Rough figures, taken from calculations and perturbed at random

beta-Ga2O3 [C2/m, no. 12], gallium-site magnesium adjacent to oxygen-site fluorine by approximate HSE06 → transition level above valence band (+1/0) 0.4 eV